# Values estimated by a neural network for possibly hypothetical materials

Calculations on cubic TiO(100) surface (space group Pm-3m, cubic) with ML-DFT (r2SCAN) yield a r²SCAN adsorption energy of F of -2.49 eV. With an ML model of the study of adsorption in HSE06 (starting from r²SCAN+rVV10's structures), we obtain for rhombohedral CuGeAsTe(0001) surface (space group R3m, rhombohedral) an energy of adsorption of COOH from the Heyd–Scuseria–Ernzerhof (HSE06) functional of -0.49 eV. With ML-RPBE, we obtain for monoclinic Pd4ZnAl(110) surface (space group C2/m, monoclinic) an adsorption energy of CO calculated with the RPBE functional of -1.02 eV. With ML-RPBE, we obtain for rhombohedral Pd5Mg3(0001) surface (space group R-3m, rhombohedral) an adsorption energy of atomic oxygen at the GGA-RPBE level of 0.85 eV. Calculations on the (10-14) surface of Ca2YCu2Si2S (space group R-3m) with an ML model of the study of adsorption in HSE06+D4 (starting from r²SCAN's structures) yield an energy of adsorption of CH3 from the D4-corrected HSE06 hybrid functional of 0.20 eV. Calculations on monoclinic Ce2Mn2C3(010) surface (space group C2/m, monoclinic) with ML-RPBE yield an adsorption energy of atomic nitrogen at the GGA-RPBE level of -1.29 eV. With ML-RPBE, we obtain for tetragonal Ru3O7(001) surface (space group P42/mnm, tetragonal) an adsorption energy of OH calculated with the RPBE functional of 0.71 eV. With an ML model of the study of adsorption in HSE06+D4 (starting from r²SCAN's structures), we obtain for tetragonal Y9NiB9O18(101) surface (space group I4/mcm, tetragonal) an energy of adsorption of CO from the D4-corrected HSE06 hybrid functional of -1.85 eV. With ML-RPBE, we obtain for orthorhombic BaZnO2(001) surface (space group Pnma, orthorhombic) an adsorption energy of OH calculated with the RPBE functional of 0.68 eV. Calculations on orthorhombic CuPdSbSe3(011) surface (space group P212121, orthorhombic) with an ML model of the study of adsorption in HSE06+D4 (starting from r²SCAN's structures) yield an energy change on hydrogen adsorption using the HSE06 hybrid functional with Grimme's D4 dispersion of -0.02 eV. Calculations on tetragonal La2ThAlC(103) surface (space group P4/mmm, tetragonal) with ML-BEEF-vdW, on RPBE's structures yield an O adsorption energy (BEEF-vdW) of -3.01 eV. With an ML model of the study of adsorption in HSE06+D4 (starting from r²SCAN's structures), we obtain for monoclinic Pb2Sb2Si2O9(100) surface (space group P21/c, monoclinic) an energy change on nitrogen adsorption using the HSE06 hybrid functional with Grimme's D4 dispersion of 2.71 eV. With ML-RPBE, we obtain for tetragonal Ti5TaRu4(100) surface (space group P4/mmm, tetragonal) an adsorption energy of COOH calculated with the RPBE functional of -2.28 eV. Calculations on the (231) surface of TaReSi (space group Ima2) with ML-BEEF-vdW, on RPBE's structures yield a H adsorption energy (BEEF-vdW) of -0.89 eV. Calculations on tetragonal Hf4Zr2Fe3B18(100) surface (space group I4/mmm, tetragonal) with ML-DFT (r2SCAN) yield a r²SCAN adsorption energy of H of -1.17 eV. With an ML model of the study of adsorption in HSE06+D4 (starting from r²SCAN's structures), we obtain for monoclinic Cu2Be2GeO5(010) surface (space group Cc, monoclinic) an energy of adsorption of OH from the D4-corrected HSE06 hybrid functional of 0.33 eV. With ML-RPBE, we obtain for hexagonal Pm3TiV5Ge(12-31) surface (space group P-6, hexagonal) an adsorption energy of atomic hydrogen at the GGA-RPBE level of -0.93 eV. With ML-RPBE, we obtain for tetragonal Ta5Se4(001) surface (space group I4/m, tetragonal) an adsorption energy of atomic hydrogen at the GGA-RPBE level of -0.11 eV. With ML-RPBE, we obtain for tetragonal NiPdSi(111) surface (space group P4/nmm, tetragonal) an adsorption energy of atomic hydrogen at the GGA-RPBE level of -0.39 eV. Calculations on the (10-10) surface of AlInO3 (space group P63/mmc) with ML-RPBE yield an adsorption energy of atomic oxygen at the GGA-RPBE level of 2.28 eV. With ML-DFT (r2SCAN), we obtain for tetragonal Th3Ni3Ge4(100) surface (space group I422, tetragonal) a r²SCAN adsorption energy of O of -2.66 eV. Calculations on hexagonal Ti2PtN(0001) surface (space group P63/mmc, hexagonal) with an ML model of the study of adsorption in HSE06+D4 (starting from r²SCAN's structures) yield an energy change on hydrogen adsorption using the HSE06 hybrid functional with Grimme's D4 dispersion of -1.35 eV. Calculations on monoclinic Ag3CdGe(10-3) surface (space group P21/m, monoclinic) with ML-RPBE yield an adsorption energy of atomic hydrogen at the GGA-RPBE level of 0.35 eV. With an ML model of the study of adsorption in HSE06+D4 (starting from r²SCAN's structures), we obtain for the (110) surface of SrPdIn6 (space group P4/mmm) an energy of adsorption of CO from the D4-corrected HSE06 hybrid functional of -0.78 eV. With ML-BEEF-vdW, on RPBE's structures, we obtain for orthorhombic CoZr7(101) surface (space group Immm, orthorhombic) a CO adsorption energy (BEEF-vdW) of -3.22 eV. Calculations on the (101) surface of BiMoO3 (space group P21/c) with ML-RPBE yield an adsorption energy of atomic nitrogen at the GGA-RPBE level of 0.25 eV. Calculations on orthorhombic Mn6Ni5Ge2C(010) surface (space group Imm2, orthorhombic) with ML-RPBE yield an adsorption energy of CO calculated with the RPBE functional of -1.37 eV. With ML-RPBE, we obtain for rhombohedral Ba2Sb(01-12) surface (space group R-3m, rhombohedral) an adsorption energy of atomic nitrogen at the GGA-RPBE level of -0.21 eV. Calculations on orthorhombic LaMn2ZnSb4(103) surface (space group Immm, orthorhombic) with ML-RPBE yield an adsorption energy of atomic carbon at the GGA-RPBE level of 3.59 eV. Calculations on the (100) surface of Sc3Ni2Sn4 (space group C2/m) with ML-RPBE yield an adsorption energy of COOH calculated with the RPBE functional of -1.42 eV. Calculations on hexagonal Ca2Ni12Sb7(11-20) surface (space group P-6, hexagonal) with an ML model of the study of adsorption in HSE06+D4 (starting from r²SCAN's structures) yield an energy of adsorption of CO from the D4-corrected HSE06 hybrid functional of -2.14 eV. With ML-RPBE, we obtain for the (0001) surface of Ba2GaTaO6 (space group P-3m1) an adsorption energy of atomic nitrogen at the GGA-RPBE level of 2.70 eV.